Approximate values from a learned model for real and hypothetical materials (not first-principles results):

Q: What does ML-r²SCAN give for Cd$_{3}$Al$_{2}$Ge$_{3}$O$_{12}$ garnet (remark: without LO-TO splitting)?
A: The highest Γ-point phonon frequency is 857 cm⁻¹.